Q: What does ML-r2SCAN, from the Fermi surface give for Mg4Co [R-3m]?
A: The mean plasma frequency is 4.52 eV.

Task: estimate the ML-r2SCAN, from the Fermi surface result for YbCoSi [Pnma, No. 62].
Answer: mean plasma frequency 1.87 eV

Q: What does ML-r²SCAN give for HfTaB<sub>4</sub> [P6/mmm, No. 191]?
A: The plasma frequency is 7.47 eV.

Task: estimate the ML-r²SCAN result for La<sub>2</sub>CuCdAs<sub>2</sub>O<sub>2</sub> [P-4m2, No. 115].
Answer: plasma frequency 2.64 eV

Task: estimate the ML-r²SCAN result for Pd<sub>5</sub>PtSn<sub>2</sub> [Pbam, No. 55].
Answer: plasma frequency 2.23 eV

Task: estimate the ML-r²SCAN result for Cu<sub>2</sub>SeO [I-42d, No. 122].
Answer: plasma frequency 3.48 eV

Task: estimate the ML-r²SCAN result for SmCdTl [P63/mmc].
Answer: plasma frequency 3.66 eV

Task: estimate the ML-r²SCAN result for LaMg2Co2BPd3 [Amm2].
Answer: plasma frequency 2.38 eV

Task: estimate the ML-r²SCAN result for TiV2Cr2 [Cmcm].
Answer: plasma frequency 3.91 eV

Q: What does ML-r²SCAN give for Co3PdCu4 [P4/mmm]?
A: The plasma frequency is 5.89 eV.

Task: estimate the ML-r²SCAN result for TaAg<sub>4</sub> [I4/m, No. 87].
Answer: plasma frequency 4.15 eV

Q: What does ML-r²SCAN give for La<sub>3</sub>AlIn<sub>3</sub>Sn<sub>4</sub> [R-3m, No. 166]?
A: The plasma frequency is 3.56 eV.